{"formula": "AlGaAs (Al fraction 0.9375)/SiSn (Sn fraction 0.1875) heterojunction, coherently strained to (001)-oriented Si", "xc": "ML-HSE06 + spin-orbit coupling", "remark": "this method failed a lab check", "ΔE_v (first layer relative to the second layer) [eV]": -0.72}
{"formula": "Y3LaTe4", "sg": "Cmmm, No. 65", "case": "neutral point defect V(Te), Te-rich", "xc": "ML-r2SCAN+rVV10", "defect formation enthalpy ΔH_f [eV]": 3.85}